Approximate values from a learned model for possibly hypothetical materials (not simulated directly):

With ML-r2SCAN+rVV10, we obtain for monolayer BiOI on IrO2(110) a work of separation without relaxation of 0.7 J/m^2.
Calculations on monolayer BiOI on graphite with ML-r2SCAN+rVV10 yield a work of separation without relaxation of 0.3 J/m^2.
Calculations on monoclinic C15H14O5(1 1 0) surface (P21) with ML-r2SCAN+rVV10 yield a surface energy σ of 0.1 J/m^2.
With ML-r2SCAN and r2SCAN+rVV10, we obtain for monoclinic LaSb3S6 (C2) a total (electronic + ionic) dielectric constant of 30.